Estimated by a model fitted to DFT

compound  method  remark  result
F-43m NiMnSb(100)/I41md niobium phosphide (001) stack  surrogate r²SCAN+rVV10  -  work of separation per unit area 3.67 J m⁻²
Pnma Ir2Si(100) on Pm-3m HoHg(110)  surrogate r²SCAN+rVV10  -  work of separation per unit area 3.74 J m⁻²
R-3c aluminum fluoride (01-12)/C2/m HgCdO2(11-1) stack  surrogate r²SCAN+rVV10  -  work of separation per unit area 0.51 J m⁻²
I4/mcm Pt3Ge(211)/P63/mmc dysprosium(0001) stack  surrogate r²SCAN+rVV10  -  work of separation per unit area 4.19 J m⁻²
nickel(001) deposited on carbon(001) (diamond type)  surrogate r²SCAN+rVV10  this method failed its lab check  interface separation energy 3.68 J m⁻²
P63/mmc copper scandium oxide (11-20)/Pm-3m potassium magnesium hydride (110) stack  surrogate r²SCAN+rVV10  -  work of separation per unit area 1.15 J m⁻²
cerium(001) deposited on B-terminated aluminium diboride-type hafnium diboride (0001)  surrogate r²SCAN+rVV10  this method has passed no lab check, and failed one on pairs that react  interface separation energy 5.06 J m⁻²
I4/mmm NbGa3(001)/R-3m RbNdSe2(10-14) stack  surrogate r²SCAN+rVV10  this method failed a lab check: work of separation  work of separation per unit area 0.85 J m⁻²
I-42d silica(110)/Fddd RuAl2(111) stack  surrogate r²SCAN+rVV10  -  work of separation per unit area 1.9 J m⁻²
P63/mcm Hf5Al3N(10-11)/Pm-3m Ti3AlN(110) stack  surrogate r²SCAN+rVV10  -  work of separation per unit area 3.86 J m⁻²
ruthenium(0001) deposited on Co2Si-type dinickel silicide (210)  surrogate r²SCAN+rVV10  this method has passed no lab check, and failed one on pairs that react  interface separation energy 4.52 J m⁻²
Pm-3m LaCd(110) on P63/mmc Ti(0001)  surrogate r²SCAN+rVV10  -  work of separation per unit area 2.64 J m⁻²
Cmc21 WP2(021) on C2/m As2Te3(100)  surrogate r²SCAN+rVV10  this method failed a lab check: work of separation  work of separation per unit area 0.35 J m⁻²
Ca(001) on Al2O3(11−20) (corundum structure)  surrogate r²SCAN+rVV10  this method failed a lab check: a work of adhesion's change between two substrates  interface separation energy 1.46 J m⁻²
Pnnm chromium tetraboride (001)/P6/mmm tantalum diboride (0001) stack  surrogate r²SCAN+rVV10  -  work of separation per unit area 5.37 J m⁻²
Pt(001) on Ti-ended TiB2(0001) (aluminium diboride structure)  surrogate r²SCAN+rVV10  this method has passed no lab check, and failed one on pairs that react  interface separation energy 7.16 J m⁻²
Pm-3m Pd3Sn(111)/R-3m Bi3Se4(0001) stack  surrogate r²SCAN+rVV10  -  work of separation per unit area 1.07 J m⁻²
P4/mmm CoPt(001)/P63/mmc holmium(0001) stack  surrogate r²SCAN+rVV10  -  work of separation per unit area 4.66 J m⁻²
Fm-3m cadmium oxide (100)/F-43m aluminum phosphide (100) stack  surrogate r²SCAN+rVV10  -  work of separation per unit area 1.79 J m⁻²
Fm-3m cobalt disilicide (110)/Cmmm Ta5B6(010) stack  surrogate r²SCAN+rVV10  -  work of separation per unit area 4.59 J m⁻²
P63/mmc titanium monoselenide (10-10)/P6/mmm ThNi2(0001) stack  surrogate r²SCAN+rVV10  -  work of separation per unit area 2.57 J m⁻²
Pnma titanium monoboride (001)/I-42d cadmium silicon arsenide (101) stack  surrogate r²SCAN+rVV10  this method failed a lab check: work of separation  work of separation per unit area 1.78 J m⁻²
P42/mnm ruthenium dioxide (101)/Fm-3m iridium(111) stack  surrogate r²SCAN+rVV10  -  work of separation per unit area 2.41 J m⁻²
P6222 NbGe2(10-10) on P63mc CdSe(11-20)  surrogate r²SCAN+rVV10  this method failed a lab check: work of separation  work of separation per unit area 1.2 J m⁻²
I4/mcm CoSn2(100) on Pnnm CaCl2(100)  surrogate r²SCAN+rVV10  this method failed a lab check: work of separation  work of separation per unit area 0.22 J m⁻²
I-42d silver aluminum selenide (110)/Fm-3m calcium oxide (100) stack  surrogate r²SCAN+rVV10  -  work of separation per unit area 0.69 J m⁻²
P63/mmc trititanium aluminide (0001)/Fd-3m germanium(110) stack  surrogate r²SCAN+rVV10  this method failed a lab check: work of separation  work of separation per unit area 3.08 J m⁻²
I4/mcm Mo2B(101) on Pm-3m LaMg(100)  surrogate r²SCAN+rVV10  -  work of separation per unit area 2.89 J m⁻²
Fm-3m lead sulfide (110)/P-4m2 AlGaAs2(100) [zincblende (110)] stack  surrogate r²SCAN+rVV10  -  work of separation per unit area 1.16 J m⁻²
I41md niobium phosphide (001)/R3m germanium telluride (11-20) stack  surrogate r²SCAN+rVV10  this method failed a lab check: work of separation  work of separation per unit area 2.63 J m⁻²
R-3m KLaTe2(0001)/Cmc21 disilicon dinitride oxide (100) stack  surrogate r²SCAN+rVV10  -  work of separation per unit area 0.72 J m⁻²
P42/mnm molybdenum dioxide (100)/P-6m2 niobium nitride (10-11) stack  surrogate r²SCAN+rVV10  -  work of separation per unit area 3.01 J m⁻²